Q: What does ML-DFT-r2SCAN give for Ir₃Ba₂SbO₁₂ (C2, No. 5)?
A: The mh is 5.0 m0.

Task: estimate the ML-r²SCAN+rVV10 result for Ba2AgBiTe (P63/mmc).
Answer: mh 0.254 m0

Q: What does ML-r²SCAN+U give for Fe₄NiCdO₈ (R3m, No. 160)?
A: The mh is 2.94 m0.

Task: estimate the ML-r²SCAN+rVV10 result for C₅H₄AgP₂O₆Ge (P2₁/c, No. 14).
Answer: mh 4.9 m0

Task: estimate the ML-DFT-r2SCAN result for CuHo₃SiS₇ (Ccce, No. 68).
Answer: mh 1.35 m0

Q: What does ML-r²SCAN+U give for Ti₃Fe₄O₁₂ (P1, No. 1)?
A: The mh is 6.7 m0.

Task: estimate the ML-r²SCAN+U+rVV10 result for CoMn₂CeI₁₀ (P1, No. 1).
Answer: mh 3.19 m0

Q: What does ML-DFT-r2SCAN give for Pd₃PuBa₄O₁₂ (C2/m, No. 12)?
A: The mh is 9.3 m0.

Q: What does ML-DFT-r2SCAN give for Pb₆AgNa₉K₂O₁₈ (P-1, No. 2)?
A: The mh is 7.3 m0.

Task: estimate the ML-r²SCAN+U result for CrIn₆O₈ (Pm-3, No. 200).
Answer: mh 5.7 m0

Q: What does ML-r²SCAN+rVV10 give for C15H12N4OSe (P-1)?
A: The mh is 7.5 m0.

Q: What does ML-r²SCAN+rVV10 give for ordered Cs₀.₅Rb₀.₅AlF₄ (P4/mbm, No. 127)?
A: The mh is 8.0 m0.